Machine-learning estimates for materials that may not exist (not calculations).

Formula; Space group; System; Method; Remark; Result
interface of AlxGa1−xAs (x = 0.25) with Si on a (110) Ge substrate; -; -; ML-HSE06 with spin–orbit coupling; this method failed a lab check; conduction band offset ΔEc (positive if lower in Al0.25Ga0.75As) -0.57 eV
amorphous Hf80Ge20 oxynitride with 25% N; -; -; ML-r2SCAN+rVV10; a learned potential made the glass; gravimetric density 8.82 g cm⁻³
MgBeS2; I-42d; Fe on Mg's site; ML-r2SCAN with HSE06 band edges; further charges may be stable; (-1/0) defect level above the top of the valence band 3.68 eV
interface of Si1−xSnx (x = 0.09375) with Si1−xSnx (x = 0.0625) on a (001) Si0.25Ge0.75 substrate; -; -; ML-HSE06 with spin–orbit coupling; this method failed a lab check; valence band offset ΔEv (positive if lower in Si0.9375Sn0.0625) 0.03 eV
ZrV2CrO8; P1; (011) surface, from the bulk band edges; ML-HSE; -; VBM depth below vacuum 7.07 eV
hexagonal Eu4SbGaC2 (0001) surface; P-6m2; -; ML-r²SCAN; -; workfunction 3.30 eV
monoclinic Zn2Au4Mg3; C2/m; -; ML-r²SCAN; -; predicted E_gap 0.00 eV
CuB2O4; P42/mcm; -; ML-r2SCAN+U; -; predicted E_gap 2.18 eV
tetragonal InGaSb2 (100) [zincblende (110)]/tetragonal Sr3Ti2O7 (001) stack; -; -; ML-r2SCAN+rVV10; this method failed a lab check; W_sep 0.43 J/m²
a-As28Ge8Se64; -; -; ML-r2SCAN+rVV10; a learned potential made the glass; elastic modulus 14.2 GPa
Tl (0001)/Al2SiO5 (001) (andalusite type) interface; -; -; ML-r2SCAN+rVV10; this method failed a lab check; W_sep 0.55 J/m²
a-B0.3W0.27Zn0.24Ga0.19O1.785; -; -; ML-r2SCAN+rVV10; a learned potential made the glass; gravimetric density 4.76 g cm⁻³
Ta2Si contact to CdSe (0001); -; -; ML-r²SCAN; -; areal energy density of the interface 0.92 J/m²
Pb8Mo8O23; I4/mmm; -; ML-r²SCAN; -; predicted E_gap 0.00 eV
a-As15Ge35S17Se33; -; -; ML-r2SCAN+D3; a learned potential made the glass; predicted Eg (without band tails) 1.55 eV
interface of InxAl1−xP (x = 0.75) with ZnxCd1−xSe (x = 0.9375) on a (110) GaAs substrate; -; -; ML-HSE06 with spin–orbit coupling; this method failed a lab check; conduction band offset ΔEc (positive if lower in In0.75Al0.25P) -0.14 eV
monoclinic Sn3TcCo; P2/m; -; ML-r²SCAN; -; ħω_p 2.65 eV
C7H3N2NaO6; P3121; (01-12) surface; ML-r2SCAN+rVV10; -; VBM depth below vacuum 6.42 eV
interface of KTaxSb1−xO3 (x = 0.25) with LaAlO3 on a (001) Na0.5Ag0.5SbO3 substrate; -; -; an ML model of a dielectric-dependent hybrid with spin–orbit coupling; this method failed a lab check; valence band offset ΔEv (positive if lower in LaAlO3) -0.74 eV
orthorhombic Ba2OS; Pnma; -; ML-HSE; -; predicted E_gap 3.31 eV
AgBi3Se5; C2/m; -; ML-r2SCAN+rVV10; -; mh* 0.44 m₀
a-K0.4Al0.37Sn0.23O1.215; -; -; ML-r2SCAN with HSE06's shift; "a learned potential made the glass; this method failed a lab check"; predicted Tauc gap 3.63 eV
TiONH; P21/m; temperature: 300; ML-r2SCAN+rVV10; -; Tr(κL)/3 of the isotopically pure material at 300 K (BTE, r2SCAN functional) 14.4 W/(m·K)
2L-MgTiS3; -; -; ML-r2SCAN+rVV10; this method failed a lab check; work of separation W_sep 0.307 J/m²